Estimated by a model fitted to DFT

MnAs (10-10) [P6_3/mmc] covered by ZrB12 (100) [Fm-3m]
functional: surrogate r2SCAN+rVV10
W_sep: 1.89 J/m²

Ga (010) in contact with MgWO4 (010)
functional: surrogate r2SCAN+rVV10
remark: this method failed a lab check: a work of adhesion's change between two substrates
W_sep: 0.3 J/m²

Hf (0001) in contact with corundum-structured In2O3 (01−12)
functional: surrogate r2SCAN+rVV10
remark: this method failed a lab check: a work of adhesion's change between two substrates
W_sep: 4.94 J/m²

Cmcm HfSi2(021) on Pnma GdScO3(100)
functional: surrogate r2SCAN+rVV10
remark: this method failed a lab check: work of separation
W_sep: 1.34 J/m²

Sr2Si (100) [Pnma] covered by NbP (001) [I4_1md]
functional: surrogate r2SCAN+rVV10
remark: this method failed a lab check: work of separation
W_sep: 2.17 J/m²

P4/mmm MnGa(001) on Pnma LaScO3(001)
functional: surrogate r2SCAN+rVV10
remark: this method failed a lab check: work of separation
W_sep: 1.73 J/m²

Fm-3m Al(111) on P-31m Li2ZrF6(20-21)
functional: surrogate r2SCAN+rVV10
remark: this method failed a lab check: work of separation
W_sep: 0.19 J/m²

NdGa2 (10-11) [P6/mmm] covered by Pm (0001) [P6_3/mmc]
functional: surrogate r2SCAN+rVV10
W_sep: 2.35 J/m²

P63/mmc NiAs(10-11) on F-43m NiMnSb(111)
functional: surrogate r2SCAN+rVV10
W_sep: 3.12 J/m²

Ti3InN (111) [Pm-3m] covered by ScAl3 (111) [Pm-3m]
functional: surrogate r2SCAN+rVV10
W_sep: 3.33 J/m²

SiO2 (10-10) [P3_221] covered by MoO2 (10-1) [P2_1/c]
functional: surrogate r2SCAN+rVV10
remark: this method failed a lab check: work of separation
W_sep: 3.17 J/m²

Pnma CaZrO3(010) on Pmc21 AlInN2(100) [wurtzite (11-20)]
functional: surrogate r2SCAN+rVV10
W_sep: 2.87 J/m²

WS2 (0001) [P6_3/mmc] covered by ThS2 (001) [Pnma]
functional: surrogate r2SCAN+rVV10
W_sep: 0.39 J/m²

Ir (001) in contact with OsB2 (210)
functional: surrogate r2SCAN+rVV10
remark: this method has passed no lab check, and failed one on pairs that react
W_sep: 4.37 J/m²

I4/mcm KN3(112) on Pnma Cs2S(001)
functional: surrogate r2SCAN+rVV10
W_sep: 0.38 J/m²

AgInS2 (110) [I-42d] covered by Zr5Al3C (10-10) [P6_3/mcm]
functional: surrogate r2SCAN+rVV10
remark: this method failed a lab check: work of separation
W_sep: 2.29 J/m²